Machine-learning estimates, not calculations

crystal; space group; case; functional; result
w-AlN; -; As_N-Co_i pair; ML-estimated HSE06; binding energy for E_F pinned at the valence band's top -1.16 eV
zinc-blende ZnTe; -; Al occupying one Zn site paired with W on the Zn sublattice at nearest-neighbour distance; ML-predicted HSE06; charge-neutral pair binding energy 0.71 eV
h-BN; -; Nb on the B sublattice with the C_B substitutional defect as its nearest neighbour; surrogate HSE06; energy released by the reaction C_B(+1) + Nb_B(+1) → C_B–Nb_B(+2) -0.36 eV
HfZrO4; Pc; substitutional Br on the O sublattice paired with La in place of one Zr atom, an ordered alloy; estimated HSE06; pair binding energy for a Fermi level at the host's own trapped hole's level 0.61 eV
monoclinic HfO2; -; complex of a single Ca atom replacing Hf and Mn occupying one Hf site at nearest-neighbour separation; ML-estimated HSE06; equilibrium binding energy at the host's own trapped hole's level 0.5 eV
theta-Al2O3; C2/m; complex of a Si_Al substitution and a Ti_Al substitution; ML-estimated HSE06; binding energy of the 0 complex 0.74 eV
4H-SiC; -; Bi on Si's site next to Si on C's site; surrogate HSE06; fixed-charge binding energy (q = +2) -0.06 eV
diamond-cubic Ge; Fd-3m; Cu-on-Ge substitution as a nearest neighbour of Bi at a site normally held by Ge; ML-HSE06; binding energy, neutral complex from neutral partners 1.39 eV